crystal; symmetry; system; theory; remark; result
ordered Cs0.5Na0.5CaSn3GeAs4; R-3m; -; ML-r2SCAN+rVV10; -; predicted band gap 0.0 eV
Al27.7La7.1Y7.1O48.2N9.9 glass; -; -; ML-r2SCAN with HSE06's shift; "a learned potential made the glass; this method failed a lab check"; predicted Tauc gap 4.7 eV
ordered Hg0.5Cd0.25Zn0.25S; I-42m; Sm-on-Hg substitution; ML-HSE06; "further charges may be stable; 4f levels left out"; transition level above valence band (+1/0) 1.4 eV
(20-1)-oriented Li3TaO4 surface; C2/c; -; ML-r2SCAN+D4; -; ionization energy 6.3 eV
amorphous Sb47S35Se18; -; -; ML-r2SCAN+rVV10; a learned potential made the glass; density 4.7 g/cm³
Pnma CaZrO3(010) on F-43m GaP(110); -; -; ML-r2SCAN+rVV10; this method failed a lab check; work of separation 1.0 J/m²
alumina covered by Mn3Au, with 2 interfacial O atoms per nm²; -; -; ML-r²SCAN; a learned potential made the glass; unrelaxed work of separation 1.6 J/m²
LiThNpO6; Pbcn; -; ML-r2SCAN, quasi-harmonic to first order; -; mean linear thermal expansion at 300 K by r2SCAN 10 10⁻⁶/K
P63/mmc C(0001) on I4/mmm Pr2O2Te(103); -; -; ML-r2SCAN+rVV10 with HSE06 band edges; "this method failed a lab check; 4f levels left out"; electron barrier 2.1 eV
Bi3SbS6; C2/m; -; ML-r2SCAN+D4; -; energy of formation -0.4 eV/atom
Gd3SiO5N; Cmc2_1; Gd–Si exchange defect, charge: 0; ML-r²SCAN; -; energy to exchange two nearby atoms 4.6 eV
Rb2PaCl7; C2/c; neutral Rb vacancy, μ_Rb at the Rb-rich limit; ML-r2SCAN+rVV10; -; defect formation energy 6.0 eV
Rh; Fm-3m; single magnesium impurity atom; ML-r²SCAN; -; heat of solution from its element -0.8 eV
BaAl3Ni2; Cmmm; (131) surface; ML-r²SCAN; -; work function 3.2 eV
CuPd(110) on barium oxide (110) (rock salt type); -; -; ML-r2SCAN+rVV10 with HSE06 band edges; -; electron barrier 1.2 eV
Ce5Te6; C2/m; -; ML-r²SCAN; -; phonon-limited resistivity at 300 K 70 μΩ cm
WS2; P63/mmc; Br on S's site; an ML model of the study of a defect (r2SCAN+rVV10, against HSE06's band edges); further charges may be stable; defect's formation energy in mid-gap, under the growth that favours it 1.7 eV
Rb2Tl3Fe5F15; P1; -; ML-r²SCAN; -; mean electron mass 1.4 m_e
Hf24.8Si5.4B3.7O66 glass; -; -; ML-r2SCAN+rVV10; a learned potential made the glass; density 7.6 g/cm³
Si23.4Al14.4O49.8N12.4 glass; -; -; ML-r²SCAN; a learned potential made the glass; formation energy -2.5 eV/atom
AlNi2GeSb2Pd2; C2; -; ML-r²SCAN; -; predicted band gap 0.0 eV
ordered LaOBr0.25Cl0.75; P4mm; -; ML-r²SCAN; -; hole mass 2.3 m_e
PuH2Cl6; C2/c; -; ML-r2SCAN+rVV10; -; mean electron mass 32 m_e
FeBF6; P-1; -; ML-r2SCAN+U; -; predicted band gap 3.4 eV
ordered Hg0.75Cd0.25Te; I-42m; -; ML-HSE06; -; predicted band gap 0.3 eV
monolayer tin monosulfide contacted by ruthenium(10-11); -; -; ML-r2SCAN+rVV10 with HSE06 band edges; this method failed a lab check; electron barrier 0.7 eV
Cd3(LaO3)2; Pnnm; (101) surface; ML-r²SCAN; -; ionization energy 4.9 eV
copper niobium selenide (110) (P-43m)/Zn3Mo2O9(001) (P2_1/m) heterojunction; -; -; ML-r2SCAN+rVV10 with HSE06 band edges; -; valence offset (film less substrate) 2.1 eV
amorphous Ge28Se62Te10; -; -; ML-r2SCAN with HSE06's shift; "a learned potential made the glass; this method failed a lab check"; predicted Tauc gap 1.5 eV
Mg4TeS3; P-43m; neutral Te vacancy, Te-rich; ML-r²SCAN; -; defect formation energy 3.8 eV
ordered W0.5Mo0.5S2; P-3m1; Nb-on-W substitution, Δμ at the growth limit of lowest defect ΔH_f; ML-r2SCAN+rVV10 with HSE06 band edges; further charges may be stable; formation energy with Fermi level in mid gap -0.4 eV
monolayer bismuth oxyiodide contacted by hafnium ditelluride; -; -; ML-r2SCAN+rVV10; -; unrelaxed work of separation 0.2 J/m²